All values below are estimates from a machine-learned model of what the named method would give, not calculations or measurements. Some random noise has been added.

For a system consisting of the CuPd(110)/WO2(100) (tugarinovite structure) junction incorporating Zr at an areal density of 5.4 nm^-2 (remark: this method has passed no lab check, and failed one on pairs that react), the surrogate r2SCAN+rVV10 separation energy per unit area (after relaxation, impurity kept on the side that minimizes the energy) is 3.0 J/m2.
Based on surrogate r2SCAN, the segregation energy (negative when the best interface site is more stable than a site inside the semiconductor) for one H atom in an interstitial position at the junction of V3Si (A15) and SiGe(110) (remark: an idealized interface) is estimated at about -1.0 eV.
For a system consisting of an interface holding P at 8.8 atoms per nm² between Os(0001) and ZrO2(101) (tetragonal zirconia structure) (remark: this method failed a lab check: a work of adhesion's change between two substrates), the surrogate r2SCAN+rVV10 relaxed separation work is about 1.10 J/m2.
For one Mn atom in an interstitial position trapped by a vacancy whose nearest neighbours include four Be in Ge (Fd-3m) (remark: all defects neutral), the surrogate HSE06 interstitial trapping energy is 2.3 eV.
Within surrogate r2SCAN, the interfacial work of separation for TiAl(101) in contact with olivine-type BeAl2O4(101) across an interface containing 0.50 ML of Cr (remark: not checked against measurements) comes to 1.19 J/m2.
Q: What is the surrogate r2SCAN+rVV10 interfacial work of separation for the NiAl(110)/FeB-type TiB(101) interface with C at a coverage of 0.17 ML (remark: this method has passed no lab check, and failed one on pairs that react)? A: about 2.65 J/m2.
The interface segregation energy (referenced to the dopant inside the semiconductor, negative if the best interface site attracts it) for an interface between amorphous HfO2 and Si(001) containing Zn on the Si sublattice (remark: an idealized interface; a learned potential made the glass), according to surrogate r2SCAN, is about 0.0 eV.
With surrogate r2SCAN, the bulk-to-interface segregation energy for amorphous Ga0.9Al0.1O1.5 on Si(001) with an extra Nb atom between lattice sites at the interface (remark: an idealized interface; a learned potential made the glass) is -0.40 eV.
Question: For interstitial Sc at the amorphous Ga2O3/Si(001) interface (remark: an idealized interface; a learned potential made the glass), what is the segregation energy (negative when the best interface site is more stable than a site inside the semiconductor) in surrogate r2SCAN? Answer: -3.33 eV.
For reference, the surrogate r2SCAN segregation energy (final minus initial energy as the dopant leaves the semiconductor interior for the best interface site) for the Pt2Ga3/Ge(001) heterointerface hosting the C_Ge substitutional defect (remark: an idealized interface) is about -0.30 eV.
The entry for a layer of Pd(111) on a substrate of TiN(001) (rock salt structure) with 7.8 atoms/nm² of S sandwiched between them (remark: not checked against measurements) records the surrogate r2SCAN relaxed separation work as 1.0 J/m2.
With exchange and correlation described by surrogate HSE06, the trapping energy (energy released when the neutral cluster binds one more neutral interstitial) for silicon containing the Zn interstitial attached to a single NV defect is 4.44 eV.
For the Mn_i defect where VGe2 (CrSi2 type) meets Si(111) (remark: an idealized interface), the surrogate r2SCAN bulk-to-interface segregation energy is -2.5 eV.
Estimated interfacial work of separation (both surfaces relaxed, impurity retained by the one that binds it more strongly) for a layer of In(101) on a substrate of rock salt-type ZrC(001) with F at 1.25 monolayer coverage sandwiched between them (remark: not checked against measurements) (surrogate r2SCAN): about 1.1 J/m².
